Calculated results with some random noise added

Formula, System, Functional, Remark, Result
α-quartz SiO2, vacancy of O next to a vacancy of Si, approximate HSE06, -, binding energy (positive if they attract) (v_O(0) + v_Si(0) → v_O–v_Si(0)) 5.07 eV
bixbyite In2O3, nearest-neighbour pair of Ti on the In sublattice and the Mg-on-In substitution, approximate HSE06, the host may rearrange around Mg_In–Ti_In(+2); the host may rearrange around Mg_In(+1), binding energy associated with Mg_In(+1) + Ti_In(+1) → Mg_In–Ti_In(+2) 0.03 eV